Machine-learning estimates, not calculations

Calculations on orthorhombic Mo₂C(101) deposited on cubic CoAl(111) with ML-estimated r²SCAN+rVV10 yield a work of separation of 5.14 J/m².

Calculations on tetragonal Mo₂B(001) deposited on tetragonal Zr₃Te(100) with ML-estimated r²SCAN+rVV10 yield a work of separation of 3.77 J/m².

Calculations on Pnma Sb2Se3(100) on P-4m2 InGaAs2(112) [zincblende (110)] with ML-estimated r²SCAN+rVV10 yield a work of separation of 0.37 J/m².

With ML-estimated r²SCAN+rVV10, we obtain for orthorhombic YSi(010) deposited on AlB2-type YbSi₂(101̄1) a work of separation of 1.8 J/m².

With ML-estimated r²SCAN+rVV10, we obtain for Fm-3m ScSb(100) on R-3m PtTe(0001) a work of separation of 0.53 J/m².

With ML-estimated r²SCAN+rVV10, we obtain for cubic Mo₃Ga(100) deposited on tetragonal NbPd₃(001) a work of separation of 4.62 J/m².

With ML-estimated r²SCAN+rVV10, we obtain for Pm-3m NbO(100) on Fm-3m Ac(111) a work of separation of 1.87 J/m².

Calculations on Ti(0001) deposited on C(001) (diamond type) with ML-estimated r²SCAN+rVV10 (remark: this method failed its lab check) yield a work of separation of 5.38 J/m².

With ML-estimated r²SCAN+rVV10, we obtain for Pm-3m MgPd(100) on I4/mmm SrO2(001) (remark: this method failed a lab check: work of separation) a work of separation of 5 J/m².

Calculations on B35 CoSn(101̄0) deposited on body-centered cubic W(110) with ML-estimated r²SCAN+rVV10 yield a work of separation of 4.09 J/m².

Calculations on CrB-type NiB(111) deposited on monoclinic ZnV₂O₆(001) with ML-estimated r²SCAN+rVV10 (remark: this method failed a lab check: work of separation) yield a work of separation of 0.87 J/m².

Calculations on Na(110) deposited on rock salt-structured HfC(001) with ML-estimated r²SCAN+rVV10 (remark: this method has passed no lab check, and failed one on pairs that react) yield a work of separation of 1.07 J/m².